compound	method	remark	result
MgSe0.6875Te0.3125/Hg0.125Mg0.875Te on InAs0.5625Sb0.4375(001)	ML-HSE06+SOC	this method failed a lab check	VBM of MgSe0.6875Te0.3125 relative to Hg0.125Mg0.875Te -0.49 eV
GaAs/MgS0.9375Se0.0625 on GaAs(001)	ML-HSE06+SOC	this method failed a lab check	VBM of GaAs relative to MgS0.9375Se0.0625 2.41 eV
junction between InGaP (50% In) and ZnSeTe (18.75% Te), pseudomorphic on GaAs0.5Sb0.5(001)	ML-HSE06+SOC	this method failed a lab check	VBM of In0.5Ga0.5P relative to ZnSe0.8125Te0.1875 0.22 eV
junction between Zn0.6875Cd0.3125Se0.8125Te0.1875 and In0.1875Al0.75Ga0.0625As0.6875Sb0.3125, pseudomorphic on Al0.5Ga0.5As(001)	ML-HSE06+SOC	this method failed a lab check	VBM of Zn0.6875Cd0.3125Se0.8125Te0.1875 relative to In0.1875Al0.75Ga0.0625As0.6875Sb0.3125 -0.73 eV